Calculated results with some random noise added

Task: estimate the approximate HSE result for interstitial F diffusion in polar orthorhombic hafnium oxide (1- charge state).
Answer: migration barrier (along [1 0 0]) 0.91 eV

Q: What does approximate r²SCAN give for the O–vacancy pair moving on the C sublattice in 4H-silicon carbide (neutral charge state)?
A: The migration barrier (within the (0 0 1) plane) is 3.16 eV.

Q: What does approximate r²SCAN give for the Bi–vacancy pair moving on the Si sublattice in Si (silicon) (1- charge state, unpaired electrons: 2) (remark: If the spin changes on the way, to 0 unpaired electrons, the barrier in r2SCAN could be as low as 1.65 eV; If the spin changes on the way, to 0 unpaired electrons, the barrier in HSE06 could be as low as 1.52 eV)?
A: The migration barrier (in all three dimensions) is 2.09 eV.